# A fitted model's guesses for materials that may not exist (not simulated directly)

[ML-DFT (r2SCAN)] monoclinic Zn₅Mg₅Er₄Sr₆ (space group #12): SOC-corrected formation energy = -0.13 eV/atom
[ML-r2SCAN+rVV10] monoclinic C₂H₁₂AlN₂O₁₁P₃ (space group #9): B/G = 1.88
[ML-DFT (r2SCAN)] tetragonal AgRh₂Sr₅ (space group #140): 11 component of the elastic stiffness tensor in Voigt notation = 50 GPa
[ML-r2SCAN+rVV10 shifted to the HSE06 gap] monoclinic CaSeS₂ (space group #15): long-wavelength refractive index = 2.69
[ML-DFT (r2SCAN)] HfGeS3 (space group Pnma): bandgap (r2SCAN, SOC not included) = 1.31 eV
[ML-DFT (r2SCAN)] orthorhombic InPd₂Sr₆ (space group #71): solar absorptance of an opaque sample = 42.4 %
[ML-DFT (r2SCAN)] rhombohedral BiSrBaSbO₆ (space group #146): stabilisation energy of the hole polaron = 188 meV
[ML-DFT (r2SCAN)] tetragonal Ti₂N₂Fe (space group #83): ε2 at 633 nm = 19.0